Values estimated by a neural network for known or invented materials:

Compound, Method, Remark, Result
I4₁/amd ZrSiO₄ (110)/P4₂/mnm TiO₂ (101) interface, ML-r2SCAN+rVV10 with HSE06 band edges, -, valence band offset of ZrSiO₄ with respect to TiO₂ -1.12 eV
Ia3̄ La₂O₃ (110)/Pnma Mg₂SiO₄ (100) interface, ML-r2SCAN+rVV10 with HSE06 band edges, -, valence band offset of La₂O₃ with respect to Mg₂SiO₄ 0.97 eV
Fm3̄m SrF₂ (111)/P4/nmm BaZrN₂ (001) interface, ML-r2SCAN+rVV10 with HSE06 band edges, -, valence band offset of SrF₂ with respect to BaZrN₂ -6.53 eV
"P3̄m1 MgBr₂ (0001)/P3₁21 Te (101̄0) interface, lattice match 2", ML-r2SCAN+rVV10 with HSE06 band edges, -, valence band offset of MgBr₂ with respect to Te -3.29 eV
"R3̄m TlErS₂ (0001)/Fd3̄m ZnGa₂O₄ (111) interface, lattice match 3", ML-r2SCAN+rVV10 with HSE06 band edges, 4f levels left out, valence band offset of TlErS₂ with respect to ZnGa₂O₄ 2.36 eV
Ima2 Ca₂Ga₂O₅ (010)/F4̄3m CdTe (111)B interface, ML-r2SCAN+rVV10 with HSE06 band edges, -, valence band offset of Ca₂Ga₂O₅ with respect to CdTe -1.61 eV
Ia3̄ In₂O₃ (110)/C222₁ BaNb₂O₆ (021) interface, ML-r2SCAN+rVV10 with HSE06 band edges, -, valence band offset of In₂O₃ with respect to BaNb₂O₆ 0.29 eV
Cmcm BaZnOS (110)/F4̄3m InAs (110) interface, ML-r2SCAN+rVV10 with HSE06 band edges, -, valence band offset of BaZnOS with respect to InAs -0.73 eV